Rough figures, taken from calculations and perturbed at random

We ran approximate HSE06 hybrid DFT on the S_C–P_C complex in 4H-SiC (space group P6_3mc) and found that its triple donor level (2+/3+) above E_v is 1.67 eV.
When the Y_Hf–S_O complex in baddeleyite-type HfO2 is calculated with approximate HSE06 hybrid DFT (remark: a level of S_O–Y_Hf may be missing), the E_bind (positive = bound) for (S_O–Y_Hf)^3+ formed from S_O^4+ + Y_Hf^- is 1.37 eV.
When the Sc_Al–Ge_Al complex in 2H-AlN is calculated with approximate HSE06 hybrid DFT, the E_bind (positive = bound) for neutral defects is 0.19 eV.
When As on N's site next to interstitial Ga in wurtzite GaN (space group P63mc) is calculated with approximate HSE06 hybrid DFT, the E_bind (positive = bound) for neutral defects is 0.76 eV.